# Surrogate-model predictions (not calculations)

[ML-DFT-r2SCAN] a-H-Ni-Al (42 at.% Ni and 12 at.% Al, balance H, 2.080 g/cm3) (remark: a learned potential made the glass): low-frequency dielectric constant = 13.8
[ML-r2SCAN+rVV10 with HSE06 band edges] cubic SrS(100) contacted by FeB-type ZrGe(110) (remark: this method failed a lab check): n-type SBH = 0.89 eV